BaInF5 [P4/nbm, #125] was studied in ML-r2SCAN+U and HSE06, where its electronic permittivity equals 2.2. amorphous lanthanum aluminum silicon yttrium oxide (La0.36Al0.3Si0.27Y0.07O1.635) was studied in an ML model of a learned potential, where its density equals 4.3 g/cm³. Within ML-r²SCAN, the HfNi2Si2–InAlP2(001) interface is found to have an interface energy of 0.7 J/m². Within ML-HSE06, Ti(O2)F2 [P2/c, #13] is found to have an estimated band gap of 3.9 eV. Within ML-r2SCANh, Sr4Ge11O26 [Aem2] (remark: without LO-TO splitting) is found to have a highest zone-center phonon frequency of 931 cm⁻¹. Within ML-r2SCAN with HSE06 band edges, interstitial H in Ba2HgSn [Fm-3m] (remark: further charges may be stable) is found to have a transition level above valence band (0/-1) of 0.2 eV. Within ML-r2SCAN+rVV10, fcc Al(100) on top of InTaS4(010) [P2/c] (remark: this method failed a lab check) is found to have a work of separation of 0.9 J/m². CaAuLaO4 [Pna21, #33] was studied in ML-r²SCAN, where its estimated band gap equals 2.2 eV. A dilute Sc impurity in Ca [Im-3m, #229] was studied in ML-r²SCAN, where its heat of solution from its element equals 0.9 eV. a-SiC2.846 (density 2.154 g/cm³) was studied in ML-r2SCAN+rVV10 (remark: a learned potential made the glass), where its Young's modulus equals 170 GPa. GaAs0.1875P0.8125/In0.4375Al0.25Ga0.3125P on AlAs(001) was studied in ML-HSE06 + spin-orbit coupling (remark: this method failed a lab check), where its electron barrier from the first layer into the second equals 0.2 eV. Within ML-r2SCAN+rVV10, CsAgCrCl6 [C2, #5] is found to have an estimated band gap of 0.5 eV. the AuCu3-type TmIn3(100)/cubic CrN(100) contact was studied in ML-r2SCAN+rVV10 with HSE06 band edges (remark: this method failed a lab check; 4f levels left out), where its electron barrier equals 0.4 eV. Within ML-r²SCAN, MgSi [Pnma, #62] is found to have an estimated band gap of 0.0 eV. ZrSn2Se6 [P-31m, #162] was studied in ML-HSE06, where its estimated band gap equals 0.9 eV. Within ML-HSE06, Ac2LaSe3 [Im-3m, #229] is found to have an estimated band gap of 0.0 eV.